TiMn2Rh (P4/nmm), neutral rhodium vacancy (V_Rh), Rh-rich
functional: ML-r²SCAN
energy of formation: 2.4 eV

MgNb2O6 (P2_1/c)
functional: ML-r²SCAN
remark: without LO-TO splitting
highest-frequency Γ mode without LO–TO splitting: 881 1/cm

AlP/In0.1875Al0.6875Ga0.125P, pseudomorphic on GaAs(001)
functional: ML-HSE06+SOC
remark: this method failed a lab check
conduction-band edge of In0.1875Al0.6875Ga0.125P above that of AlP: 0.2 eV

Hf2Ni2InSb (I-42d), antimony vacancy (V_Sb)
functional: ML-r²SCAN+rVV10 with HSE06 band edges
remark: further charges may be stable
acceptor ionization energy (0/1-): 0.4 eV

Se0.77As0.15Sb0.08 glass
functional: ML-r²SCAN
remark: a learned potential made the glass
static dielectric constant ε0: 12

W0.68Ti0.17Te0.15Ox glass
functional: ML-r²SCAN
remark: a learned potential made the glass
static dielectric constant ε0: 15

Ca3MgB4F20 (P2_1/m)
functional: ML-r²SCAN+rVV10
me*: 0.7 m0

Ba3Ni gate on amorphous HfSiO4
functional: ML-r²SCAN
remark: a learned potential made the glass; this method failed a lab check
effective work function: 3.6 eV

zirconium silicon scandium aluminum oxynitride glass (Zr0.39Si0.33Sc0.15Al0.13O0.78N0.72)
functional: ML-r²SCAN
remark: a learned potential made the glass
static dielectric constant ε0: 18

Ba5AuO (C2/c), neutral oxygen vacancy (V_O), O-rich
functional: ML-r²SCAN
energy of formation: 5.8 eV

Hf3AgHO8 (P2_1/m)
functional: ML-HSE
predicted band gap: 2.8 eV

CoGe2 (Fm-3m), (111) facet
functional: an ML model of the study of adsorption in HSE06+D4 (starting from r²SCAN's structures)
ΔE_ads(CO) at the HSE06-D4 level: -1.6 eV